Predictions of a model fitted to DFT for materials that may not exist (not simulated directly):

hexagonal Cr4AuGaC2 (chromium gold gallium carbide) (P-6m2) | ML-DFT-r2SCAN | interband ε2 (2 eV) 22.6
tetragonal TaNb2B6 (tantalum niobium boride) (P42/mnm) | ML-DFT-r2SCAN | interband ε2 (2 eV) 14.9
orthorhombic intermetallic Zr2Ag4In5 (Fmmm) | ML-DFT-r2SCAN | interband ε2 (2 eV) 23.4
tetragonal RuSmSbO (P4/nmm) | ML-DFT-r2SCAN | interband ε2 (2 eV) 15.3